Predictions of a model fitted to DFT for real and hypothetical materials (not first-principles results):

At the ML-r²SCAN+rVV10 level, amorphous Zr71Si15Co14 oxide (remark: a learned potential made the glass) shows an energy of formation of -3.4 eV/atom.

At the ML-r²SCAN+rVV10 level, melt-quenched amorphous Co–Zr–H (89 at.% Co, 6 at.% Zr and 5 at.% H, mass density 2.314 g cm⁻³) (remark: a learned potential made the glass) shows an energy of formation of 0.2 eV/atom.

According to ML-r²SCAN+rVV10, amorphous Pb60Te18La11Si11 oxide (remark: a learned potential made the glass) has an energy of formation of -1.8 eV/atom.

At the ML-r²SCAN+rVV10 level, melt-quenched amorphous tin zinc silicon oxide (Zn/(Sn+Zn+Si) = 0.07, Si/(Sn+Zn+Si) = 0.07) (remark: a learned potential made the glass) shows an energy of formation of -1.8 eV/atom.

According to ML-r²SCAN+rVV10, melt-quenched amorphous Si-Sr-O-N (cation ratio Si:Sr = 61:39, N/(N+O) = 0.15) (remark: a learned potential made the glass) has an energy of formation of -2.9 eV/atom.

According to ML-r²SCAN, a-Co–Al–B (72 at.% Co, 9 at.% Al and 19 at.% B) (remark: a learned potential made the glass) has an energy of formation of 0.0 eV/atom.

According to ML-r²SCAN, amorphous Mg53La47 (remark: a learned potential made the glass) has an energy of formation of 0.0 eV/atom.

According to ML-r²SCAN+rVV10, melt-quenched amorphous SiCN (atomic ratio Si:C:N = 7:89:4, mass density 2.672 g cm⁻³) (remark: a learned potential made the glass) has an energy of formation of 0.5 eV/atom.

According to ML-r²SCAN, a-Ti–Zr–Ca (62 at.% Ti, 23 at.% Zr and 15 at.% Ca) (remark: a learned potential made the glass) has an energy of formation of 0.2 eV/atom.

At the ML-r²SCAN+rVV10 level, melt-quenched amorphous Ag–Ge–Te–Se (30 at.% Ag, 25 at.% Ge, 39 at.% Te and 6 at.% Se) (remark: a learned potential made the glass) shows an energy of formation of 0.0 eV/atom.

At the ML-r²SCAN+rVV10 level, melt-quenched amorphous Si-Ca-Li-O-N (cation ratio Si:Ca:Li = 51:37:12, N/(N+O) = 0.46) (remark: a learned potential made the glass) shows an energy of formation of -2.3 eV/atom.

According to ML-r²SCAN+rVV10, amorphous Si73Ca27 oxynitride with 17% N (remark: a learned potential made the glass) has an energy of formation of -2.7 eV/atom.